# Approximate values from a learned model for materials that may not exist

| Compound | Space group | Method | Single-crystal elastic constant C11 [GPa] |
|---|---|---|---|
| GaV3Y3Sb2 | No. 59 | ML-DFT (r2SCAN) | 147 |
| BiRuLu | No. 189 | ML-DFT (r2SCAN) | 184 |
| Lu4Zn3Si16Sn9 | No. 1 | ML-DFT (r2SCAN) | 131 |
| Sc2Pt2InAg3 | Cm | ML-DFT (r2SCAN) | 165 |
| Au3NiY4 | No. 123 | ML-DFT (r2SCAN) | 138 |
| GeSi6C7 | No. 146 | ML-DFT (r2SCAN) | 492 |
| AuIr2CoLa6 | No. 146 | ML-DFT (r2SCAN) | 64 |
| AuHfCa | No. 129 | ML-DFT (r2SCAN) | 107 |
| Ga4PtNi3La2 | No. 115 | ML-DFT (r2SCAN) | 153 |
| CuPt5Ni4 | No. 123 | ML-DFT (r2SCAN) | 380 |
| Ga2Zn8Ag | No. 12 | ML-DFT (r2SCAN) | 111 |
| HgGa3Sc3Mg2O12 | No. 10 | ML-DFT (r2SCAN) | 271 |
| Pd2Pu3Si3 | No. 63 | ML-DFT (r2SCAN) | 151 |
| BeNi2Si2N | P3m1 | ML-DFT (r2SCAN) | 314 |
| Hf3ZnGeWN8 | No. 31 | ML-DFT (r2SCAN) | 348 |
| Al7La | No. 225 | ML-DFT (r2SCAN) | 119 |
| Cr3Mn3Co2O16 | No. 8 | ML-r²SCAN+U | 301 |
| Rh3Cu2In10Sc15 | No. 186 | ML-DFT (r2SCAN) | 148 |
| Ce3BeCd6H23 | P41212 | ML-r²SCAN and PBEsol+U | 92 |
| AlBiBa2S5 | No. 36 | ML-r²SCAN+rVV10 and r²SCAN | 97 |
| Cu4ScLa | No. 191 | ML-DFT (r2SCAN) | 136 |
| Sr4Ba4Te3Se2S3 | No. 147 | ML-r²SCAN+rVV10 | 70 |
| MnPd3Zn2 | Pnma | ML-DFT (r2SCAN) | 218 |
| Ga12Ru4Sr | No. 204 | ML-DFT (r2SCAN) | 184 |